Predictions of a model fitted to DFT for known or invented materials:

1. Sr3Si2As4 [C2/c, monoclinic]: ML-r²SCAN and r²SCAN+rVV10 ε_∞ 8.5
2. Au3Rb2CsSb2 [R-3m, rhombohedral]: ML-r²SCAN+rVV10 CBM effective mass 0.28 m_e
3. W16OsCa7O56 [P1, triclinic]: ML-HSE06 estimated E_gap 2.12 eV
4. Zr3Ru on amorphous SiO2: ML-r2SCAN (remark: a learned potential made the glass; this method failed a lab check) WF_eff 3.60 eV
5. CuIr3In4 [I4/mmm, tetragonal]: ML-r2SCAN bulk modulus 165 GPa
6. glassy Pb0.57Zr0.11Se0.32: ML-r²SCAN+rVV10 (remark: a learned potential made the glass) energy of formation -0.38 eV atom⁻¹
7. (11-20) Sn2La6SbTe3 surface [R3, rhombohedral]: ML-r²SCAN+rVV10 surface formation energy 0.89 J/m^2
8. ordered Mg0.5Cd0.5Se [P-4m2, tetragonal], Cd-on-Se antisite defect: ML-HSE06 (remark: further charges may be stable) (0/+) defect level above the top of the valence band 1.90 eV
9. MgY4La5 [P4/mmm, tetragonal]: ML-r2SCAN plasma frequency ω_p 2.57 eV
10. (100) RuPS surface [P2_1/c, monoclinic]: ML-r²SCAN+rVV10 valence band maximum below the vacuum level 5.48 eV
11. Mo2K6O9 [Pbam, orthorhombic]: ML-r²SCAN0 (remark: without LO-TO splitting) highest Γ-point phonon frequency 921 cm⁻¹
12. Al0.4375Ga0.5625As0.75P0.25–Al0.875Ga0.125As heterointerface on a (001) In0.125Ga0.875P substrate: ML-HSE06 + SOC (remark: this method failed a lab check) conduction band lineup (Al0.875Ga0.125As measured from Al0.4375Ga0.5625As0.75P0.25) -0.22 eV
13. Mg2Gd2CaGe3O12 [I4_1/acd, tetragonal]: ML-HSE06 estimated E_gap 5.11 eV
14. (310) Lu3SiC surface [Cmcm, orthorhombic]: ML-r2SCAN work function φ 3.40 eV
15. sinoite (Si2ON2), As-for-Si substitution: an ML model of the study of a defect (r²SCAN, against HSE06's band edges) (remark: further charges may be stable) defect formation energy (DFE) with E_F at the center of the band gap, under defect-favoring growth conditions 4.06 eV
16. CaAl2TiO6 [C2/c], Ti vacancy, in the growth that favours it most: ML-r²SCAN with HSE06 band edges (remark: further charges may be stable) defect formation energy E^f for a mid-gap Fermi level 5.27 eV
17. SnMgSr4BaTe4 [P4/nmm, tetragonal]: ML-HSE06 estimated E_gap 0.16 eV
18. glassy In0.73Ga0.22Ti0.05O1.525: ML-r²SCAN+rVV10 (remark: a learned potential made the glass) E-modulus 110 GPa
19. Hf6SiPtAg2 [P21/c]: ML-r2SCAN plasma frequency ω_p 2.18 eV
20. (121) In2K3Se4 surface [Pnnm, orthorhombic]: ML-r2SCAN work function φ 3.61 eV
21. Y3Ni2Ag2As4Pd8 [R-3m, rhombohedral]: ML-r2SCAN bulk modulus 131 GPa
22. glassy Ti0.62Sr0.2Zr0.11Al0.07O1.765: ML-r2SCAN (remark: a learned potential made the glass) static k value 21.9
23. MnSr2AsO6 [I4/m, tetragonal]: ML-r²SCAN+U heat of formation -2.47 eV atom⁻¹
24. PuPa3Cs2O12 [P-6, hexagonal]: ML-HSE06 ε_∞ 4.09